Task: estimate the ML-r2SCAN+rVV10 result for tetragonal Ga2AsSe4 in P4/nnc, tetragonal.
Answer: distance to the next conduction band 0.0 eV